Values estimated by a neural network:

Calculations on LaRhPdAl2 (P4/nmm, #129) with ML-r²SCAN yield a Drude plasma energy ħΩ_p of 3.89 eV. With ML-r²SCAN, we obtain for Cu2MnAl (Fm-3m) a Drude plasma energy ħΩ_p of 7.37 eV. With ML-r²SCAN, we obtain for NiHf2S4 (C2/m, #12) a Drude plasma energy ħΩ_p of 1.52 eV. Calculations on ScCrNi2Sb2 (Cmmm, #65) with ML-r²SCAN yield a Drude plasma energy ħΩ_p of 2.45 eV. With ML-r²SCAN, we obtain for La3AuGa2 (P4/mmm) a Drude plasma energy ħΩ_p of 3.57 eV. With ML-r²SCAN, we obtain for HfPt7Si2 (I4/mmm, #139) a Drude plasma energy ħΩ_p of 4.36 eV. With ML-r²SCAN, we obtain for Ge4NbIr5 (P4/mmm) a Drude plasma energy ħΩ_p of 5.90 eV. Calculations on WNi3Cu2 (P-4, #81) with ML-r²SCAN yield a Drude plasma energy ħΩ_p of 3.99 eV. Calculations on Y5Mn5Ge3C3 (Im-3m, #229) with ML-r²SCAN yield a Drude plasma energy ħΩ_p of 1.65 eV. Calculations on Ag4InGa2 (Cmmm, #65) with ML-r²SCAN yield a Drude plasma energy ħΩ_p of 6.80 eV. Calculations on HoGe3Mn4O12 (Im-3) with ML-r²SCAN+U yield a Drude plasma energy ħΩ_p of 1.37 eV. With ML-r²SCAN, we obtain for MgFePdPt (P3m1, #156) a Drude plasma energy ħΩ_p of 5.34 eV. With ML-r²SCAN, we obtain for La2Ni9In (P4/mmm, #123) a Drude plasma energy ħΩ_p of 2.61 eV. With ML-r²SCAN, we obtain for Sc2Al2Sn4Os (P-42m, #111) a Drude plasma energy ħΩ_p of 3.37 eV. Calculations on Rh3Ir2Os3 (Immm, #71) with ML-r²SCAN yield a Drude plasma energy ħΩ_p of 7.79 eV. Calculations on Ti6AlSb (Amm2, #38) with ML-r²SCAN yield a Drude plasma energy ħΩ_p of 1.65 eV. Calculations on SrSi3Bi3 (P63/m, #176) with ML-r²SCAN+rVV10 yield a Drude plasma energy ħΩ_p of 3.00 eV. Calculations on SrLa3Ga16Ni8Rh4 (R-3m, #166) with ML-r²SCAN yield a Drude plasma energy ħΩ_p of 3.27 eV. With ML-r²SCAN, we obtain for Hf5Co4Ru (P4/mmm, #123) a Drude plasma energy ħΩ_p of 3.72 eV. Calculations on Mn8Al4Ni3Ir (Pmma, #51) with ML-r²SCAN yield a Drude plasma energy ħΩ_p of 2.50 eV. Calculations on CaYPtAu (F-43m, #216) with ML-r²SCAN yield a Drude plasma energy ħΩ_p of 6.14 eV. Calculations on VZn2FeRh8 (P2/c, #13) with ML-r²SCAN, from the Fermi surface yield a mean free-carrier plasma frequency ω_pl of 3.06 eV. With ML-r²SCAN, we obtain for Ca5Ge5Si2 (C2/m, #12) a Drude plasma energy ħΩ_p of 2.97 eV. With ML-r²SCAN, we obtain for Au5Sn2Sb2 (C2/m) a Drude plasma energy ħΩ_p of 5.08 eV.